Machine-learning estimates for known or invented materials

Crystal	Symmetry	Method	Widest gap in the phonon density of states [cm^-1]
ZnMg₂P₂	P3m1, No. 156	ML-DFT (r2SCAN)	0
InBi₂LaO₆	P2₁/c, No. 14	ML-DFT (r2SCAN)	8
CaMnP4O12	C2/c	ML-r²SCAN+U	130
Ca₃P₄O₁₃	P1̄, No. 2	ML-DFT (r2SCAN)	140
InTiNaTe₂S₂	P1, No. 1	ML-DFT (r2SCAN)	44
ZrPb₂O₄	P4₂/mbc, No. 135	ML-DFT (r2SCAN)	12
La₂NiO₄	Ima2, No. 46	ML-r²SCAN+U	21
Co₄V₄Si₇	Cmmm, No. 65	ML-DFT (r2SCAN)	3
AgLaBaTe₂S	Cmcm, No. 63	ML-r²SCAN+rVV10	15
RuGe₂	Cmce, No. 64	ML-DFT (r2SCAN)	0
Y₃Te₂S₂	C2/m, No. 12	ML-DFT (r2SCAN)	20
ScMgCo₃Se₄	P4̄3m, No. 215	ML-DFT (r2SCAN)	32
copper bismuthate	I4cm, No. 108	ML-DFT (r2SCAN)	16
Eu₂SiO₃Cl₂	I4/m, No. 87	ML-DFT (r2SCAN)	255
YTlTe₂	R3̄m, No. 166	ML-r²SCAN+rVV10	6
GeO3	C2/m	ML-r²SCAN+rVV10	439
Mg₃Cd₃Si₄Sn₂P₁₂	P4̄, No. 81	ML-DFT (r2SCAN)	29
Ca3RhO6	R-3	ML-DFT (r2SCAN)	33
SbSiTe₃	R3̄, No. 148	ML-r²SCAN+rVV10	149
MnSrBaO₄	Cmmm, No. 65	ML-r²SCAN+U	5
Ni₂CuO₃	C2/m, No. 12	ML-DFT (r2SCAN)	0
ordered Mg₀.₂Cd₀.₈O	Immm, No. 71	ML-r²SCAN+U	1
LiTmTe₂	P3̄m1, No. 164	ML-r²SCAN+rVV10	27
TcMoO₅	C2, No. 5	ML-r²SCAN+U	120
Cu5B4WO14	P4/mnc	ML-DFT (r2SCAN)	184
Ta₂TiZnO₈	P2, No. 3	ML-DFT (r2SCAN)	7
PtBiS	P2₁3, No. 198	ML-DFT (r2SCAN)	57
Co2Sb5Rh3S20	R-3	ML-r²SCAN+rVV10	16
FeV2O7	P21/m	ML-r²SCAN+U	160
TaO3	C2/m	ML-r²SCAN+rVV10	280
Mg3Cd2O5	P-4	ML-DFT (r2SCAN)	33
RaNaYHfS5	P-1	ML-DFT (r2SCAN)	6